## KAlSiSe<sub>4</sub> (C222<sub>1</sub>)
ML-r2SCAN and r2SCAN+rVV10 results
static dielectric constant: 7.5

## W(110)/single-layer SnSe<sub>2</sub> junction
ML-r2SCAN+rVV10 results
unrelaxed work of separation: 6.30 J/m²

## amorphous Si43H40C17 at 2.187 g/cm³
ML-r2SCAN meta-GGA results
remark: a learned potential made the glass
static dielectric constant: 10.7

## TlLa<sub>2</sub>CuS<sub>4</sub> (Cmcm)
ML-r2SCAN+rVV10 results
predicted band gap: 1.30 eV

## Cs<sub>2</sub>NbCl<sub>4</sub> (I4/mmm), (110) facet
ML-r2SCAN+rVV10 results
surface energy: 0.21 J/m2

## ZrCr<sub>2</sub>/InAlAs<sub>2</sub>(001)
ML-r2SCAN meta-GGA results
interface energy: -0.02 J/m²

## K2Ag2SiS4 (Fddd)
ML-r2SCAN and r2SCAN+rVV10 results
electronic permittivity: 4.41

## K<sub>5</sub>Al<sub>3</sub>F<sub>14</sub> (P4/mnc)
ML-r2SCAN meta-GGA results
hole mass: 16.9 m_e

## Zr<sub>2</sub>U<sub>2</sub>C<sub>3</sub> (C2/m)
ML-r2SCAN meta-GGA results
formation energy: -0.57 eV/atom

## amorphous Ba0.7Er0.3O1.15 on 4H-SiC
ML-r2SCAN with hybrid band edges results
remark: a learned potential made the glass; this method failed a lab check; 4f levels left out
electron barrier: -0.36 eV

## CeTaAl11GaCu2 (P4/mbm)
ML-r2SCAN meta-GGA results
formation energy: -0.24 eV/atom

## CsRbMgMnO<sub>4</sub> (R3)
ML-HSE06 hybrid DFT results
predicted band gap: 3.38 eV

## Mo (Im-3m), isolated Ga solute atom
ML-r2SCAN meta-GGA results
heat of solution from its element: -0.22 eV

## TiSrGa<sub>2</sub> (P4/mmm), (111) facet
ML-RPBE results
adsorption energy of OH by RPBE: -1.67 eV

## CdTe<sub>0.25</sub>S<sub>0.75</sub>/In<sub>0.625</sub>Al<sub>0.375</sub>As<sub>0.625</sub>P<sub>0.375</sub> heterojunction on InP(110)
ML-HSE06 with spin–orbit coupling results
remark: this method failed a lab check
electron barrier from the first layer into the second: 0.42 eV

## GaP<sub>0.125</sub>As<sub>0.875</sub>/Ga<sub>0.5625</sub>In<sub>0.4375</sub>P heterojunction on InP(110)
ML-HSE06 with spin–orbit coupling results
remark: this method failed a lab check
hole barrier from the first layer into the second: 0.38 eV

## amorphous Sr65B35 oxynitride with 16% N
ML-r2SCAN+rVV10 results
remark: a learned potential made the glass
density: 4.02 g/cm³

## Nb<sub>6</sub>Ru (Cmmm)
ML-r2SCAN meta-GGA results
shear modulus: 55 GPa

## La<sub>3</sub>Nd<sub>2</sub>As<sub>3</sub>Se<sub>7</sub>O<sub>5</sub> (C2/m)
ML-r2SCAN meta-GGA results
remark: 4f levels left out
predicted band gap: 0.98 eV

## Mn<sub>5</sub>Ge (Cmmm), (Ge_Mn + Mn_Ge) defect complex, charge: 0
ML-r2SCAN meta-GGA results
energy to exchange two nearby atoms: 0.38 eV

## C<sub>3</sub>H<sub>7</sub>NO (P-1)
ML-r2SCAN+rVV10 results
mean electron effective mass: 2.8 m_e

## KRhO2 (R-3m), (0001) surface, from the bulk band edges
ML-HSE06 hybrid DFT results
ionization energy: 2.11 eV

## MgZn<sub>2</sub>Be<sub>2</sub>Te<sub>5</sub> (P2<sub>1</sub>), Mg antisite on the Zn site
ML-HSE06 hybrid DFT results
remark: further charges may be stable
transition level above valence band (0/-1): 2.73 eV

## SnAs2Si (I-42d)
ML-DFT (PBEsol) results
bulk modulus: 50.6 GPa